Surrogate-model predictions

With estimated hybrid DFT (HSE06), we obtain for P on O's site next to a vacancy of Hf in monoclinic HfO2 [P21/c] a binding energy for neutral defects (positive means attraction) of 7.14 eV.

Calculations on the Nᵢ–Mg_C center in diamond (carbon) with ML-predicted hybrid DFT (HSE06) yield a binding energy for Mg_C⁻ + Nᵢ⁰ -> (Mg_C-Nᵢ)⁻ (positive means attraction) of 3.52 eV.

With ML-estimated hybrid DFT (HSE06), we obtain for the Mg_Zn–Be_Zn center in wurtzite zinc monoxide a binding energy for Be_Zn⁰ + Mg_Zn⁰ -> (Be_Zn-Mg_Zn)⁰ (positive means attraction) of -0.01 eV.

Calculations on the V_N–Y_Ga center in alpha-gallium mononitride with surrogate hybrid DFT (HSE06) yield a binding energy for Y_Ga⁰ + V_N³⁺ -> (Y_Ga-V_N)³⁺ (positive means attraction) of 0.42 eV.

With ML-hybrid DFT (HSE06), we obtain for the Ca_Ga–As_O center in beta-gallia [C2/m] a binding energy for Fermi energy at mid-gap (positive means attraction) of 0.81 eV.

With ML-estimated hybrid DFT (HSE06), we obtain for the Oᵢ–Mo_Zr center in m-zirconium oxide a binding energy for Mo_Zr⁺ + Oᵢ²⁻ -> (Mo_Zr-Oᵢ)⁻ (positive means attraction) of 0.63 eV.

Calculations on P on Ga's site next to Si on As's site in zinc-blende GaAs [F-43m] with ML-estimated hybrid DFT (HSE06) yield a binding energy for neutral defects (positive means attraction) of 1.62 eV.

With surrogate hybrid DFT (HSE06), we obtain for the S_N–As_O center in disilicon dinitride oxide (Si₂N₂O) [Cmc2₁] a binding energy for neutral defects (positive means attraction) of 3.53 eV.